Compound  Symmetry  Theory  Speed of sound (longitudinal) [km s⁻¹]
Ta$_{5}$Ti$_{9}$Ru$_{7}$Au  No. 123  ML-r²SCAN  5.6